compound, symmetry, case, theory, remark, result
orthorhombic Ti4Zn3CdCu6, Ama2, -, ML-DFT-r2SCAN, -, phonon-limited resistivity at 300 K 60 μΩ cm
tetragonal neptunium tetrafluoride, I41/amd, -, ML-r²SCAN+rVV10, -, hole mass 23.1 m_e
hexagonal Cu2SnO3, P63/mcm, -, ML-DFT-r2SCAN, -, predicted band gap 0.04 eV
Hf2Si in contact with β-Ga2O3 (100), -, -, ML-DFT-r2SCAN, -, interface energy -2.87 J/m²
L12 VRh3 (100)/SiC (110) (F-43m) junction, -, -, ML-r²SCAN+rVV10, this method failed a lab check, work of separation 4.47 J/m²
Cu3Au(111) on LaGaO3(010) (orthorhombic perovskite structure), -, -, ML-r²SCAN+rVV10 with HSE06 band edges, -, electron barrier 3.05 eV
monoclinic rhenium triiodide, P21/m, Te-on-I substitution (TeI), ML-r²SCAN+rVV10 with HSE06 band edges, further charges may be stable, transition level above valence band (+1/0) 0.14 eV
(112)-oriented tetragonal YB2S2 surface, P4/mbm, -, ML-r²SCAN+rVV10, -, work function 3.57 eV
(001)-oriented orthorhombic SrMg2P2 surface, Cmce, -, ML-DFT-r2SCAN, -, ionization energy 3.83 eV
YRu2BC, Cmcm, -, ML-DFT-PBEsol, -, bulk modulus 222 GPa
(0001)-oriented rhombohedral silver triflate surface, R-3, -, ML-r²SCAN+rVV10, -, ionization energy 6.68 eV
monoclinic Ca2Tl2P2SeS8, P21, -, ML-DFT-HSE06, -, predicted band gap 2.85 eV
"orthorhombic Pd3Te2 (010)/rock-salt LiF (100) junction, coincidence cell 2", -, -, ML-r²SCAN+rVV10, this method failed a lab check, work of separation 0.35 J/m²
"interface of SrSnO3 with KSb0.25Ta0.75O3, pseudomorphic on KTa0.75Sb0.25O3(001)", -, -, an ML model of a dielectric-dependent hybrid + SOC, this method failed a lab check, hole barrier from the first layer into the second -0.24 eV
Sc2Tc3Ge, P63/mmc, -, ML-DFT-r2SCAN, -, shear modulus 59 GPa
(101)-oriented orthorhombic Hf4Zn3Ga surface, Pmm2, -, ML-RPBE, -, adsorption energy of C by RPBE 0.95 eV
monoclinic Ba2Ag2ZrS5, Cm, -, ML-DFT-r2SCAN, -, shear modulus 23.3 GPa
(0001)-oriented trigonal Ag2NiO3 surface, P-3m1, -, ML-DFT-r2SCAN, -, adsorption energy of O by r2SCAN 2.86 eV
NbV3O8, C2, -, ML-r²SCAN+U, -, bulk modulus 182 GPa
hexagonal La4NSe3Cl3, P63mc, "neutral missing La atom (VLa), La-rich", ML-DFT-r2SCAN, -, defect formation energy 8.02 eV
monoclinic HfO2 (11-1) on top of orthorhombic CaBr2 (100), -, -, ML-r²SCAN+rVV10 with HSE06 band edges, -, valence offset (film less substrate) -0.66 eV
Al4Co59Ni18Zr19 amorphous alloy, -, -, ML-DFT-r2SCAN, a learned potential made the glass, density 8.13 g/cm³
"interface of InAs with Al0.375Ga0.625As0.75P0.25, pseudomorphic on GaAs(001)", -, -, ML-HSE06 + SOC, this method failed a lab check, hole barrier from the first layer into the second 0.61 eV
tetragonal LiCa6In4Pd2Pt21, P4/mmm, -, ML-DFT-r2SCAN, -, predicted band gap 0.00 eV
VPd3 in contact with CdZnTe2 (001), -, -, ML-r²SCAN with HSE06 band edges, this method failed a lab check, electron barrier 0.80 eV
rhombohedral calcium metagermanate, R-3, Na-on-Ca substitution (NaCa), ML-DD-RSH-CAM, further charges may be stable, transition level above valence band (0/-1) 2.33 eV
tetragonal NH4KI2, I41/amd, Se-on-I substitution (SeI), ML-PBE0, further charges may be stable, transition level above valence band (+1/0) 1.77 eV
(041)-oriented orthorhombic CaW2B surface, Cmcm, -, ML-DFT-r2SCAN, -, work function 3.39 eV
triclinic Mn13Si2, P-1, "manganese–silicon anti-site defect pair, charge: 0", ML-DFT-r2SCAN, -, energy to exchange two nearby atoms 0.57 eV
hanawaltite (Hg7O3Cl2), -, -, ML-DFT-r2SCAN, -, predicted band gap 1.26 eV
trigonal Ru2Co3Nb, P-3m1, -, ML-DFT-r2SCAN, -, shear modulus 92 GPa
Y0.5Bi0.5InO3/SrHfO3 on KTaO3(001), -, -, an ML model of a dielectric-dependent hybrid + SOC, this method failed a lab check, electron barrier from the first layer into the second 0.86 eV